# Output of a DFT surrogate for materials that may not exist

Zr14Na6N21 (space group P-3) | ML-r²SCAN | bulk modulus 141 GPa
SnBaK4S4 (space group P2_1/c) | ML-r2SCAN+rVV10 | bulk modulus 23.0 GPa